## Rb$_{3}$Y$_{3}$NpS$_{8}$ in R$\bar{3}$m, (01$\bar{1}$5) face, from the bulk band edges
ML-r2SCAN+rVV10 results
ionization energy: 4.61 eV

## Sc$_{5}$Ag$_{4}$Ga in P4/mmm
ML-r²SCAN results
formation enthalpy: -0.35 eV/atom

## AuIr$_{2}$Zn$_{9}$ in I4$_{1}$/amd
ML-r²SCAN results
plasma frequency ω$_{p}$: 4.05 eV

## In$_{0.0625}$Al$_{0.4375}$Ga$_{0.5}$N/GaN interface, pseudomorphic on ZnO(0001)
ML-HSE06+SOC results
remark: this method failed a lab check
band offset VBM(In$_{0.0625}$Al$_{0.4375}$Ga$_{0.5}$N) − VBM(GaN): -0.24 eV